Values estimated by a neural network for real and hypothetical materials (not calculations).

At the ML-r²SCAN level, Ba3W2O9 (R-3m) shows a predicted band gap of 3.65 eV. At the ML-r²SCAN level, monoclinic CsYSeS (P21/m) shows a mean κ_lat at room temperature with no phonon–isotope scattering (r2SCAN phonon BTE) of 2.56 W/m·K. At the ML-r2SCAN+rVV10 level, a-ZrO2–La2O3–Lu2O3 (61.1 mol% ZrO2, 21.5 mol% La2O3, 17.4 mol% Lu2O3) (remark: a learned potential made the glass) shows an E_form of -3.74 eV per atom. At the ML-r2SCAN+rVV10 level, the Sb(01-12)–single-layer GaSe interface shows an unrelaxed interfacial cleavage energy of 0.29 J/m^2. According to ML-r²SCAN, tetragonal Ru3Nb5O16 (P-421m) has a predicted band gap of 0.00 eV. At the ML-HSE06 with spin–orbit coupling level, an Al0.25Ga0.75As0.5P0.5/InP heterostructure grown on InP(110) (remark: this method failed a lab check) shows a conduction-band edge of InP above that of Al0.25Ga0.75As0.5P0.5 of -0.07 eV. According to ML-r²SCAN, Sc2Ni4ZnGe3 (P-4m2) has a free-carrier plasma frequency of 4.33 eV. At the ML-HSE06 with spin–orbit coupling level, MgS0.5625Te0.4375/In0.5625Ga0.4375Sb on ZnSe(001) (remark: this method failed a lab check) shows a conduction-band edge of In0.5625Ga0.4375Sb above that of MgS0.5625Te0.4375 of -0.58 eV.